Machine-learning estimates for materials that may not exist.

| Compound | Symmetry | System | Theory | Result |
|---|---|---|---|---|
| YMgCu2IrCo | #65 | - | ML-r2SCAN | bulk elastic modulus 120 GPa |
| GeV3OS4 | P-1 | - | ML-HSE06+D3 | E_f -1.22 eV per atom |
| Mn3Ge2O8 | #5 | Mn_Ge–Ge_Mn double antisite, charge: 0 | ML-r2SCAN | E_f (close antisite pair) 1.50 eV |
| Cu12Te6S3I2Br | #156 | (0001) surface | ML-r²SCAN+rVV10 | E_vac − E_F 5.66 eV |
| LiAlSi2C3 | #194 | - | ML-r2SCAN | optical dielectric constant calculated with r2SCAN 6.93 |
| Sc12Co6Te | Im-3 | - | ML-HSE06+D3 | estimated E_gap 0.00 eV |
| Sn(100)/monolayer PtS2 | - | - | ML-r²SCAN+rVV10 | unrelaxed interfacial cleavage energy 0.49 J m-2 |
| Hf15ScNb2C18 | #12 | - | ML-r2SCAN | shear modulus of elasticity 202 GPa |